Estimated by a model fitted to DFT

We ran estimated HSE06 on a Ti_Hf substitution beside As replacing a Hf atom in ferroelectric orthorhombic HfO2 and found that its charge-neutral pair binding energy is 0.3 eV.
We ran ML-HSE06 on the 1NN complex of Li at a site normally held by Ga with In occupying one Ga site in β-Ga2O3 and found that its fixed-charge binding energy (q = -1) is 0.06 eV.
When substitutional zinc on the germanium sublattice beside a nitrogen atom occupying an oxygen site in α-quartz GeO2 is calculated with ML-predicted HSE06, the defect-pair binding energy for N_O(0) + Zn_Ge(0) → N_O–Zn_Ge(0) is 2.36 eV.
We ran ML-predicted HSE06 on Re on Al's site next to Y on Al's site in θ-Al2O3 in C2/m and found that its binding energy of the 0 complex is 0.21 eV.
When a complex of a Si_Al substitution and a Ti_Al substitution in zinc-blende AlAs is calculated with ML-predicted HSE06, the charge-conserving binding energy for Si_Al(+1) + Ti_Al(+1) → Si_Al–Ti_Al(+2) is -0.3 eV.
We ran surrogate HSE06 on F on C's site next to a vacancy of Si in 3C-SiC and found that its energy gain upon F_C(+1) + v_Si(-1) → F_C–v_Si(0) is 3.47 eV.
When a complex of N substituting for B and Ta on the B site in hexagonal BN is calculated with surrogate HSE06, the binding energy, neutral complex from neutral partners is 1.83 eV.
When the nearest-neighbour configuration of S substituting for O and Y at a site normally held by In in bixbyite In2O3 is calculated with ML-estimated HSE06, the binding energy (positive if they attract) (S_O(0) + Y_In(0) → S_O–Y_In(0)) is -0.21 eV.
When a B_In substitution next to magnesium replacing a gallium atom in crystalline InGaZnO4, with Ga and Zn ordered in rows is calculated with ML-estimated HSE06, the pair binding energy at total charge +1 is 0.63 eV.
When interstitial Co next to interstitial N in wurtzite GaN is calculated with ML-predicted HSE06, the binding energy (positive if they attract) (Fermi level at mid-gap) is 0.73 eV.
When aluminum in place of one carbon atom next to a sodium interstitial in C in Fd-3m is calculated with surrogate HSE06, the binding energy when E_F lies at the conduction band's bottom is 1.3 eV.
When the first-neighbour pair formed by one Pd atom in place of a host Si atom and the Pd_Si substitutional defect in silicon is calculated with estimated HSE06, the binding energy of the pair in charge state -2 is 1.04 eV.
We ran ML-HSE06 on the Fe_Si-La_Si pair in beta-Si3N4 and found that its binding energy (positive if they attract) (Fe_Si(-2) + La_Si(-1) → Fe_Si–La_Si(-3)) is -0.82 eV.
When the Ge_Y substitutional defect with an extra N atom between lattice sites as its nearest neighbour in cubic Y2O3 in Ia-3 is calculated with ML-estimated HSE06, the association energy for Ge_Y(-1) + N_i(-1) → Ge_Y–N_i(-2) is 0.96 eV.
We ran estimated HSE06 on the Sn-on-Ga substitution directly beside one F atom in place of a host As atom in zinc-blende GaAs and found that its Fermi-level-dependent binding energy at mid-gap is 0.65 eV.
We ran ML-predicted HSE06 on Ti at a site normally held by Zr and Ba on the Zr sublattice on neighbouring sites in m-ZrO2 and found that its pair binding energy at total charge -2 is 0.68 eV.